These calculated values have been blurred a little, so none is exact

crystal, system, functional, remark, -2/-4 charge-state transition energy above the VBM [eV]
polar orthorhombic HfO2, nearest-neighbor pair of Ta substituting for Hf and Si substituting for Hf, approximate HSE06, some electrons of Si_Hf–Ta_Hf(-4) may be the host's own; the host may rearrange around Si_Hf–Ta_Hf(-4), 5.41